The (10-11) surface of MgCa2O3 (space group P-3m1) was studied in ML-r²SCAN, where its surface energy equals 1.10 J/m2. Within ML-HSE06 + spin-orbit coupling, the Ga0.5In0.5P/Al0.75In0.25As interface, pseudomorphic on InP(001) (remark: this method failed a lab check) is found to have a ΔE_v (In0.5Ga0.5P relative to In0.25Al0.75As) of 0.06 eV. BeFe3WTi (space group P6_3mc) was studied in ML-r²SCAN, where its E_f equals -0.07 eV per atom. The (01-12) face of Ta2LaBa3O9 (space group P-3m1) was studied in ML-r²SCAN, where its surface energy equals 0.87 J/m2. Within an ML model of a dielectric-dependent hybrid + spin-orbit coupling, BaZr0.75Sn0.25O3/PbHf0.25Sn0.75O3 on BaZr0.75Sn0.25O3(001) (remark: this method failed a lab check) is found to have a ΔE_v (BaZr0.75Sn0.25O3 relative to PbHf0.25Sn0.75O3) of -0.81 eV. Mo0.54Ta0.29Zr0.17 glass was studied in ML-r²SCAN (remark: a learned potential made the glass), where its density ρ equals 11.08 g/cm^3. Within ML-r2SCAN with HSE06's shift, amorphous Sb50Nb11Te39 (remark: a learned potential made the glass; this method failed a lab check) is found to have an estimated optical band gap (Tauc) of 0.57 eV. An As antisite on the B site in B15AsSe16 (space group Cm) (under the most favorable growth conditions for the defect) was studied in ML-r2SCAN+rVV10 with HSE06 band edges (remark: further charges may be stable), where its E_form (E_F at midgap) equals 2.35 eV. The (11-23) face of ordered Nb3Sn0.25Ge0.75 (space group R-3c) was studied in ML-r²SCAN, where its work function φ equals 3.86 eV. amorphous Sn0.43Ge0.25W0.17Al0.15O2.1 was studied in ML-r2SCAN+rVV10 (remark: a learned potential made the glass), where its modulus of elasticity equals 88 GPa. In0.375Al0.375Ga0.25N/Al0.5Ga0.5N on In0.125Ga0.875N(0001) was studied in ML-HSE06 + spin-orbit coupling (remark: this method failed a lab check), where its ΔE_c (Al0.5Ga0.5N relative to In0.375Al0.375Ga0.25N) equals 1.07 eV. Within ML-r2SCAN+rVV10, the CoSi2 (110)–SnSe2 monolayer interface is found to have an unrelaxed separation energy per unit area of 3.51 J/m2.